Surrogate-model predictions for materials that may not exist (not simulated directly):

With ML-r2SCAN meta-GGA, we obtain for orthorhombic lithium triniobate [Ibam] (at 300 K) a κ_L (isotopically pure) of 3.4 W m⁻¹ K⁻¹.

Calculations on K2SrCu(YO2)6 [Fmmm] with ML-r2SCAN meta-GGA yield an estimated band gap of 1.32 eV.

With ML-HSE06+SOC, we obtain for Zn0.0625Cd0.9375Se/In0.125Ga0.875Sb on GaSb(001) (remark: this method failed a lab check) a VBO (Zn0.0625Cd0.9375Se − In0.125Ga0.875Sb) of -1.45 eV.

With ML-r²SCAN+rVV10 with HSE06 band edges, we obtain for Nb on Zn's site in Zn2GeSiAs4 [I-4] (remark: further charges may be stable) a (0/+) defect level above the top of the valence band of 0.60 eV.